compound	symmetry	theory	effective d33 along the optimum direction [pC/N]
triclinic potassium lithium magnesium phosphide K3LiMgP14	P1	ML-r2SCAN+rVV10 and r2SCAN	11.5
Pr5BeSi5HgN13	Pca21	ML-DFT (r2SCAN)	4.9
orthorhombic SrSmYSe2S2	Imm2	ML-r2SCAN+rVV10 and r2SCAN	2.1
MgMnSn2O6	P-43m	ML-r2SCAN+U and HSE06	1.1
RbBi(SO4)Cl2	P212121	ML-DFT (r2SCAN)	4.3
YMg2ScO6	R3	ML-DFT (r2SCAN)	5.2
tetragonal magnesium zinc sulfide MgZn3S4	I-42m	ML-r2SCAN+rVV10 and r2SCAN	2.6
tetragonal AgGaGeSe4	I-4	ML-r2SCAN+rVV10 and r2SCAN	3.0
tetragonal In2Ga7Cu3As2O20	I4mm	ML-DFT (r2SCAN)	2.6
monoclinic magnesium thorium tantalum selenide MgThTaSe4	Cm	ML-r2SCAN and PBEsol+U	6.7
Ca5B6O14	Cmc21	ML-DFT (r2SCAN)	2.3
triclinic GeZr3O8	P1	ML-DFT (r2SCAN)	13.5
tetragonal LiAlSiTe4	I-4	ML-r2SCAN+rVV10 and r2SCAN	2.4
LaYO3	R3c	ML-DFT (r2SCAN)	11.2
rhombohedral Mn3Tl3Ge2As7Se13	R3m	ML-r2SCAN+rVV10 and r2SCAN	12.3
rhombohedral indium scandium telluride InScTe3	R3m	ML-r2SCAN+rVV10 and r2SCAN	8.0